1. Ba1 Mg2 O6 Se1 (C2/m): ML-r²SCAN predicted E$_{gap}$ 3.37 eV
2. Sc3 Se6 Y1 (P2$_1$/m), $\mathrm{Mg_{Sc}}$: ML-r2SCAN with HSE06 band edges (remark: further charges may be stable) acceptor level (-/0) above E$_v$ 0.00 eV
3. Al$_{0.5}$In$_{0.5}$As/In$_{0.25}$Al$_{0.75}$As$_{0.5}$Sb$_{0.5}$ heterostructure on InP(001): ML-HSE06 with spin–orbit coupling (remark: this method failed a lab check) valence band discontinuity ΔE$_v$ (positive if higher in In$_{0.5}$Al$_{0.5}$As) -0.46 eV
4. Gd3 In1 S6 (Pnnm), (1 0 1) face: ML-r²SCAN E$_{vac}$ − E$_{VBM}$ 5.62 eV
5. Y2SnS (I41/amd), (100) surface: ML-r²SCAN electron work function 3.73 eV
6. ordered LiIn$_{0.5}$Ga$_{0.5}$ (R$\bar{3}$m), (11$\bar{2}$0) face: ML-r²SCAN electron work function 3.95 eV
7. molybdenum (Im$\bar{3}$m), dilute-limit Hf incorporation: ML-r²SCAN dissolution energy from the elemental solute -0.46 eV
8. Zn on InGaP2(001): ML-r²SCAN interface energy 0.42 J/m^2
9. Br9 C5 N2 P1 Sr4 (P2$_1$): ML-r2SCAN+rVV10 conduction-band effective mass 8.1 m₀
10. Sr3NF3 (Pm-3m): ML-r2SCAN and HSE06 high-frequency dielectric constant 3.02
11. Gd16Bi15AlO48 (R3): ML-r²SCAN G 34.3 GPa
12. Ba1 Ni2 O4 (P2/c): ML-r2SCAN+U (remark: without LO-TO splitting) highest optical phonon frequency at Γ 672 cm^-1
13. Al1 B1 Mn1 O5 (P1): ML-r²SCAN orientation-averaged linear expansion coefficient α(300 K) 4.8 ppm/K
14. Ni4SnAs3 (Cmcm): ML-r²SCAN bulk elastic modulus 140 GPa
15. Al4 O7 Sn1 (Pmn2$_1$), $\mathrm{Sb_{Sn}}$, in the growth that favours it most: ML-r2SCAN with HSE06 band edges (remark: further charges may be stable) formation energy with the Fermi level at midgap 1.29 eV
16. Co3 Ge3 Hf1 O12 Sc1 (R3): ML-r²SCAN G 73 GPa
17. Ba1 In3 Pd2 (P6/mmm): ML-r²SCAN plasma frequency 4.87 eV
18. amorphous Ta-B-Zr (24 at.% B and 24 at.% Zr, balance Ta): ML-r²SCAN (remark: a learned potential made the glass) formation energy per atom -0.10 eV atom⁻¹
19. In5 Pt1 Rh4 (P4/mmm): ML-r²SCAN plasma frequency 4.90 eV
20. 3C-silver, dilute-limit Al incorporation: ML-r²SCAN dissolution energy from the elemental solute -0.16 eV
21. Be3 Mo1 Ni1 Ta1 (R3m), (11$\bar{2}$3) face: ML-r²SCAN electron work function 4.41 eV
22. Br6 Cs2 Os1 (Fm$\bar{3}$m), (3 3 1) face: ML-r2SCAN+rVV10 surface energy 0.18 J/m^2
23. C3 Cu1 Fe1 Ge3 Nb4 (P1): ML-r²SCAN ΔE$_f$ -0.34 eV atom⁻¹
24. As3 Bi1 S6 (P2$_1$/m), (1 0 $\bar{3}$) face: ML-r2SCAN+rVV10 surface energy 0.28 J/m^2